Estimates for ideal, clean interfaces

[ML-predicted r²SCAN+rVV10] MoO₃(100) (Pnma)/ZrSe₃(001) (P2₁/m): work of separation per unit area = 0.25 J/m²
[ML-predicted r²SCAN+rVV10] O-terminated delafossite-structured PdCoO₂(0001) covered by Co(0001) (remark: this method has passed no lab check, and failed one on pairs that react): interface separation energy = 3.41 J/m²
[ML-predicted r²SCAN+rVV10] C2/m Al2O3(100) on F-43m AgI(100): work of separation per unit area = 0.25 J/m²
[ML-predicted r²SCAN+rVV10] PtCoO₂(112̄0) (R3̄m)/Ag(110) (Fm3̄m): work of separation per unit area = 1.72 J/m²
[ML-predicted r²SCAN+rVV10] As₂S₃(010) (P2₁/c)/BiOI(001) (P4/nmm): work of separation per unit area = 0.21 J/m²
[ML-predicted r²SCAN+rVV10] ZrTe(101̄0) (P6̄m2)/TiH₂(101) (I4/mmm): work of separation per unit area = 0.71 J/m²
[ML-predicted r²SCAN+rVV10] TiSe₂(0001) (P3̄m1)/HgIn(011̄2) (R3̄m): work of separation per unit area = 0.63 J/m²
[ML-predicted r²SCAN+rVV10] Pm-3m BaNbO3(110) on P21/m Ta2Se3(10-1): work of separation per unit area = 0.95 J/m²
[ML-predicted r²SCAN+rVV10] TaN-terminated ε-Fe2N-structured Ta₂N(101̄1) covered by CuZn(110) (remark: this method has passed no lab check, and failed one on pairs that react): interface separation energy = 2.5 J/m²
[ML-predicted r²SCAN+rVV10] LaOF(101) (P4/nmm)/AlP(110) (F4̄3m): work of separation per unit area = 1.15 J/m²
[ML-predicted r²SCAN+rVV10] RuGa₂(010) (Fddd)/CaZn₂As₂(0001) (P3̄m1): work of separation per unit area = 1.6 J/m²
[ML-predicted r²SCAN+rVV10] PdHg(110) (P4/mmm)/NbPd₃(112) (I4/mmm): work of separation per unit area = 2.91 J/m²